Estimates, from a fitted model

# ML-estimated band gap energy [eV]; ML-estimated volume per atom [Å^3]; ML-estimated formation energy [eV/atom]; ML-estimated hardness [GPa]; ML-estimated incompressibility [GPa]
Yb0.97Sm0.03AgO2: 3.5 15.3 -2.39 5.2 110
Bi3ErTeO9: 2.7 14.4 -1.76 4.84 100
O<sub>4</sub>Sr<sub>2</sub>Te: 3.7 17.5 -2.47 3.71 52
P2<sub>1</sub>/c AsCsMgS<sub>3</sub>: 2.7 28 -1.10 1.42 20
In<sub>2</sub>Ni<sub>2</sub>S<sub>2</sub>Se<sub>4</sub>Sr: 1.1 23 -0.85 2.48 41
As<sub>2</sub>SSc<sub>4</sub>Se<sub>2</sub>: 0.9 22 -1.74 4.68 62
AsO<sub>2</sub>Tl: 2.8 18.6 -1.16 1.16 24
Eu<sub>2</sub>O<sub>5</sub>S<sub>2</sub>Zr<sub>2</sub>: 2.2 15.8 -3.25 7.3 130
Sb0.9Ta0.1O2: 3.2 13.6 -1.69 7.6 77
lead molybdenum tungsten oxide (PbMo<sub>0.73</sub>W<sub>0.27</sub>O<sub>4</sub>): 3.4 14.9 -1.83 2.43 62
calcium scandium gallium oxide (Ca<sub>0.422</sub>Sc<sub>0.2478</sub>Ga<sub>0.1652</sub>O): 5.3 12.9 -3.31 7.9 130
Rb4Os2OBr10: 1.1 32 -1.19 0.97 13
magnesium copper oxide (Mg<sub>0.94</sub>Cu<sub>0.06</sub>O): 3.8 9.4 -2.97 10.7 160
KNiPS4: 1.7 23 -0.76 2.01 21
Zn0.14Mn0.86Ga2Se4: 2.5 25 -0.79 2.55 44
Pnma Cs2CrAgF2: 2.2 27 -1.72 1.86 25
gadolinium vanadium magnesium oxide (Gd<sub>2</sub>VMgO<sub>6</sub>): 1.5 11.5 -3.33 11.1 160
rubidium potassium iodide (Rb<sub>0.89</sub>K<sub>0.11</sub>I): 5.7 49 -1.70 0.112 11
NaI<sub>0.96</sub>F<sub>0.04</sub>: 5.7 33 -1.52 0.171 17
lithium gallium niobium selenide (LiGa<sub>0.9</sub>Nb<sub>0.1</sub>Se<sub>2</sub>) (I-42d): 2.6 23 -1.02 2.63 39
I-4 CuAgSiHgS4: 1.8 20 -0.46 2.17 71
TeCl2: 2.3 30 -0.51 0.91 15
Mg<sub>2.7</sub>Sc<sub>0.3</sub>AsN: 1.4 15.5 -0.94 7.4 90
Si0.25Sn0.75: 0.42 30 0.02 3.31 55